These calculated values have been blurred a little, so none is exact

monoclinic HfO2, Si-on-Hf substitution paired with W at a site normally held by Hf at nearest-neighbour distance by approximate HSE06 → transition level above valence band (-1/-2) 4.56 eV